Estimates, from a fitted model

# ML-estimated melting temperature [K]; ML-estimated linear thermal expansion coefficient [10⁻⁶ K⁻¹]
CsNaO: 884, 28.7
Ce2Rh: 995, 11.5
CuGaSnTe4: 942, 10.0
Al14Be12O33: 2050, 7.4
CuZn3: 889, 21.7
ScBr3: 1009, 23.6
Na3P5Zn6: 1208, 19.5
As2Se7: 504, 26.2
MoPtV: 2015, 8.1
PS2: 659, 21.6
FeI3: 619, 28.2
Cl5K2Tb: 908, 32.4
NaNdO4Sn: 1898, 11.0
BiK: 815, 33.7
BrHgNaO: 842, 26.5
In3O8Re: 1648, 7.8